Estimated by a model fitted to DFT

I41/amd Sn(110) on Cmcm CaAg(111); surrogate r²SCAN+rVV10; work of separation per unit area: 1.6 J m-2
Ca(111)/Mo2C(101) junction; surrogate r²SCAN+rVV10; work of separation per unit area: 2.4 J m-2
RuO2(110)/TmNiSb(100) junction; surrogate r²SCAN+rVV10 (remark: this method failed a lab check: work of separation); work of separation per unit area: 2.8 J m-2
Ti2InN(10-10)/TiAl(001) junction; surrogate r²SCAN+rVV10; work of separation per unit area: 2.6 J m-2
CuAu(101) on top of NbC(001) (rock salt structure); surrogate r²SCAN+rVV10 (remark: this method has passed no lab check, and failed one on pairs that react); interface separation energy: 2 J m-2
Cu3Au(111) on top of Ti-terminated Ti5Si3(10−11) (Mn5Si3 structure); surrogate r²SCAN+rVV10 (remark: this method has passed no lab check, and failed one on pairs that react); interface separation energy: 3.3 J m-2
Ce(111) on top of NbSi2(11−21) (C40 structure); surrogate r²SCAN+rVV10 (remark: this method has passed no lab check, and failed one on pairs that react); interface separation energy: 3.1 J m-2
LaBi(100)/Yb(100) junction; surrogate r²SCAN+rVV10; work of separation per unit area: 1.4 J m-2
TiB2(10-11)/GaSb(110) junction; surrogate r²SCAN+rVV10 (remark: this method failed a lab check: work of separation); work of separation per unit area: 1.6 J m-2
YCu5(10-10)/YGe3(010) junction; surrogate r²SCAN+rVV10; work of separation per unit area: 3 J m-2
I4/m Zr5Te4(110) on Ia-3 Pr2O3(110); surrogate r²SCAN+rVV10 (remark: this method failed a lab check: work of separation); work of separation per unit area: 1.1 J m-2
PtF4(100)/AlP(110) junction; surrogate r²SCAN+rVV10; work of separation per unit area: 3.1 J m-2
ZrB12(100)/GeAsSe(001) junction; surrogate r²SCAN+rVV10 (remark: this method failed a lab check: work of separation); work of separation per unit area: 0.9 J m-2
Fm-3m Au(110) on Pm-3m LaPb3(110); surrogate r²SCAN+rVV10; work of separation per unit area: 2.2 J m-2
NiGe(101)/Pt2Te3(0001) junction; surrogate r²SCAN+rVV10; work of separation per unit area: 1.3 J m-2
Ru(0001) on top of BeAl2O4(100) (olivine structure); surrogate r²SCAN+rVV10 (remark: this method failed a lab check: a work of adhesion's change between two substrates); interface separation energy: 1.7 J m-2